Machine-learning estimates, not calculations

At the estimated r2SCAN+rVV10 level, Mo$_{3}$Ga(110) [Pm$\bar{3}$n]/CuInS$_{2}$(101) [I$\bar{4}$2d] (remark: this method failed a lab check: work of separation) shows an interfacial work of separation of 3 J m⁻².
According to estimated r2SCAN+rVV10, PdSi(101) [Pnma]/AuZn(110) [Pm$\bar{3}$m] has an interfacial work of separation of 2.27 J m⁻².
At the estimated r2SCAN+rVV10 level, P63/mmc Ru(0001) on P63/mmc LiO(0001) (remark: this method failed a lab check: work of separation) shows an interfacial work of separation of 0.99 J m⁻².
According to estimated r2SCAN+rVV10, NiGe(001) [Pnma]/Pd(111) [Fm$\bar{3}$m] has an interfacial work of separation of 3.42 J m⁻².
According to estimated r2SCAN+rVV10, LaCuO$_{3}$(10$\bar{1}$4) [R$\bar{3}$c]/SiTe$_{2}$(01$\bar{1}$1) [P$\bar{3}$m1] has an interfacial work of separation of 1.44 J m⁻².
According to estimated r2SCAN+rVV10, I41/amd WB(001) on I4/mcm Ta2Ni(101) has an interfacial work of separation of 5.08 J m⁻².
According to estimated r2SCAN+rVV10, InN(11$\bar{2}$0) [P6$_{3}$mc]/MgO(100) [Fm$\bar{3}$m] has an interfacial work of separation of 0.95 J m⁻².
According to estimated r2SCAN+rVV10, HfH$_{2}$(112) [I4/mmm]/SnWO$_{4}$(010) [Pnna] (remark: this method failed a lab check: work of separation) has an interfacial work of separation of 1.49 J m⁻².
At the estimated r2SCAN+rVV10 level, Fd-3m ZnGa2O4(111) on P63/mmc Al5C3N(0001) shows an interfacial work of separation of 2.05 J m⁻².
At the estimated r2SCAN+rVV10 level, Fm-3m HfO2(110) on Pm-3m SrZrO3(110) shows an interfacial work of separation of 1.75 J m⁻².
At the estimated r2SCAN+rVV10 level, Rb$_{2}$PtS$_{2}$(011) [Immm]/HfS$_{2}$(0001) [P$\bar{3}$m1] shows an interfacial work of separation of 0.44 J m⁻².
At the estimated r2SCAN+rVV10 level, Pm-3n Nb3Au(100) on P63/mmc Ti2AlC(0001) shows an interfacial work of separation of 4.47 J m⁻².
According to estimated r2SCAN+rVV10, F-43m YPtSb(110) on I-42d CuInSe2(110) has an interfacial work of separation of 1.18 J m⁻².
According to estimated r2SCAN+rVV10, I4/m Nb5Te4(110) on P63mc CdSe(11-20) (remark: this method failed a lab check: work of separation) has an interfacial work of separation of 0.4 J m⁻².
At the estimated r2SCAN+rVV10 level, Mo$_{2}$N(001) [I4$_{1}$/amd]/V$_{3}$Ge(100) [Pm$\bar{3}$n] shows an interfacial work of separation of 3.89 J m⁻².
According to estimated r2SCAN+rVV10, ZrRu(100) [Pm$\bar{3}$m]/Hf$_{2}$Si(101) [I4/mcm] has an interfacial work of separation of 5.07 J m⁻².
According to estimated r2SCAN+rVV10, Bi$_{4}$Se$_{3}$(0001) [R$\bar{3}$m]/Ir$_{4}$Si$_{5}$(10$\bar{1}$) [P2$_{1}$/m] has an interfacial work of separation of 1.08 J m⁻².
According to estimated r2SCAN+rVV10, Ho(10$\bar{1}$0) [P6$_{3}$/mmc]/Cr$_{3}$C(001) [Pnma] has an interfacial work of separation of 3.94 J m⁻².
At the estimated r2SCAN+rVV10 level, Ti$_{3}$AlN(111) [Pm$\bar{3}$m]/FeNi$_{3}$(111) [Pm$\bar{3}$m] shows an interfacial work of separation of 4.85 J m⁻².
According to estimated r2SCAN+rVV10, Fm-3m VN(100) on P21/c Ca3WO6(001) (remark: this method failed a lab check: work of separation) has an interfacial work of separation of 1.4 J m⁻².
At the estimated r2SCAN+rVV10 level, Pnma ZrGe(010) on P4132 Ta3Al2C(100) shows an interfacial work of separation of 3.18 J m⁻².
According to estimated r2SCAN+rVV10, RuAl$_{2}$(001) [Fddd]/Li$_{3}$Sb(111) [Fm$\bar{3}$m] has an interfacial work of separation of 1.05 J m⁻².
According to estimated r2SCAN+rVV10, Fe$_{4}$N(100) [Pm$\bar{3}$m]/YGa$_{2}$(0001) [P6/mmm] has an interfacial work of separation of 3.37 J m⁻².
At the estimated r2SCAN+rVV10 level, Tl(0001) on Ca-ended CaSnO$_{3}$(010) (orthorhombic perovskite type) (remark: this method failed a lab check: a work of adhesion's change between two substrates) shows an interfacial work of separation of 0.57 J m⁻².
According to estimated r2SCAN+rVV10, PtCoO$_{2}$(0001) [R$\bar{3}$m]/Ti$_{3}$AlC(111) [Pm$\bar{3}$m] has an interfacial work of separation of 7.23 J m⁻².
At the estimated r2SCAN+rVV10 level, Nb$_{4}$N$_{5}$(100) [I4/m]/HoHg(100) [Pm$\bar{3}$m] shows an interfacial work of separation of 3.52 J m⁻².
According to estimated r2SCAN+rVV10, R-3m Sb2Te3(0001) on P-1 HfZrO4(001) [baddeleyite (001)] has an interfacial work of separation of 0.35 J m⁻².
At the estimated r2SCAN+rVV10 level, RbLuSe$_{2}$(11$\bar{2}$0) [R$\bar{3}$m]/KHoS$_{2}$(0001) [R$\bar{3}$m] shows an interfacial work of separation of 0.42 J m⁻².
At the estimated r2SCAN+rVV10 level, Im-3m Ta(110) on P63/mmc LaSeF(0001) (remark: this method failed a lab check: work of separation) shows an interfacial work of separation of 1.05 J m⁻².
At the estimated r2SCAN+rVV10 level, Fe$_{2}$B(211) [I4/mcm]/W(110) [Im$\bar{3}$m] shows an interfacial work of separation of 5.18 J m⁻².
At the estimated r2SCAN+rVV10 level, HfB$_{2}$(10$\bar{1}$1) [P6/mmm]/In$_{2}$Ge$_{2}$O$_{7}$(010) [C2/m] (remark: this method failed a lab check: work of separation) shows an interfacial work of separation of 1.95 J m⁻².
At the estimated r2SCAN+rVV10 level, Al(111) [Fm$\bar{3}$m]/Pd$_{7}$Se$_{2}$(001) [P2$_{1}$/c] shows an interfacial work of separation of 3.31 J m⁻².